Surrogate-model predictions

[ML-r2SCAN+rVV10] Ru2B3(10-12) [P6_3/mmc] on a Co2FeSi(100) [Fm-3m] substrate: separation work = 4.55 J m⁻²
[ML-r2SCAN+rVV10] CuAu3(111) [Pm-3m] on a MgTi2O5(001) [Cmcm] substrate (remark: this method failed a lab check: work of separation): separation work = 0.82 J m⁻²
[ML-r2SCAN+rVV10] F-43m BN(110) on I4/mmm SnF4(001): separation work = 0.22 J m⁻²
[ML-r2SCAN+rVV10] Ti4O5(001) [I4/m] on an YF3(010) [Pnma] substrate (remark: this method failed a lab check: work of separation): separation work = 0.91 J m⁻²
[ML-r2SCAN+rVV10] BiVO4(110) [C2/c] on a KBr(100) [Fm-3m] substrate: separation work = 0.35 J m⁻²
[ML-r2SCAN+rVV10] Pb(100) [Fm-3m] on a CoPt(101) [P4/mmm] substrate: separation work = 2.11 J m⁻²
[ML-r2SCAN+rVV10] Na(110) on LaInO3(010) (orthorhombic perovskite structure) (remark: this method failed a lab check: a work of adhesion's change between two substrates): ideal work of separation (W_sep) = 2.48 J m⁻²
[ML-r2SCAN+rVV10] TmTl(111) [Pm-3m] on a Cr3Si(100) [Pm-3n] substrate: separation work = 2.83 J m⁻²
[ML-r2SCAN+rVV10] FeSn(20-21) [P6/mmm] on a MnPt(101) [P4/mmm] substrate: separation work = 2.72 J m⁻²
[ML-r2SCAN+rVV10] Os(10-11) [P6_3/mmc] on a NaErS2(0001) [R-3m] substrate (remark: this method failed a lab check: work of separation): separation work = 0.65 J m⁻²
[ML-r2SCAN+rVV10] BaAg2(011) [Imma] on a ZnF2(100) [P4_2/mnm] substrate (remark: this method failed a lab check: work of separation): separation work = 0.97 J m⁻²
[ML-r2SCAN+rVV10] Im-3m Ra(110) on R-3m RbLaO2(0001) (remark: this method failed a lab check: work of separation): separation work = 0.17 J m⁻²
[ML-r2SCAN+rVV10] Hf(0001) [P6_3/mmc] on an YI3(0001) [R-3] substrate (remark: this method failed a lab check: work of separation): separation work = 0.49 J m⁻²
[ML-r2SCAN+rVV10] Mo(110) [Im-3m] on a NaInSe2(10-14) [R-3m] substrate (remark: this method failed a lab check: work of separation): separation work = 2.03 J m⁻²
[ML-r2SCAN+rVV10] PrOCl(001) [P4/nmm] on a SnF3(100) [Fm-3m] substrate: separation work = 0.34 J m⁻²
[ML-r2SCAN+rVV10] Ge2As2Te5(0001) [P-3m1] on a TbPO4(100) [I4_1/amd] substrate: separation work = 0.3 J m⁻²
[ML-r2SCAN+rVV10] ScGe(010) [Cmcm] on a Pd7Se2(001) [P2_1/c] substrate: separation work = 3.11 J m⁻²
[ML-r2SCAN+rVV10] NbIr(110) [P4/mmm] on a CaF2(111) [Fm-3m] substrate (remark: this method failed a lab check: work of separation): separation work = 0.8 J m⁻²
[ML-r2SCAN+rVV10] MgAu(110) [Pm-3m] on a MnF2(110) [P4_2/mnm] substrate (remark: this method failed a lab check: work of separation): separation work = 1.14 J m⁻²
[ML-r2SCAN+rVV10] Sc(0001) on MoN(10−11) (δ-MoN structure) (remark: this method has passed no lab check, and failed one on pairs that react): ideal work of separation (W_sep) = 4.11 J m⁻²
[ML-r2SCAN+rVV10] Zr5Ge3(0001) [P6_3/mcm] on a NiB(111) [Cmcm] substrate: separation work = 3 J m⁻²
[ML-r2SCAN+rVV10] P4/mmm CoPt(100) on P6/mmm NbAu2(10-11): separation work = 4.17 J m⁻²
[ML-r2SCAN+rVV10] Cu(100) [Fm-3m] on a NiSi3P4(102) [I-42m] substrate (remark: this method failed a lab check: work of separation): separation work = 2.2 J m⁻²
[ML-r2SCAN+rVV10] Pm-3m YAg(110) on Pm-3n V3Si(100): separation work = 2.92 J m⁻²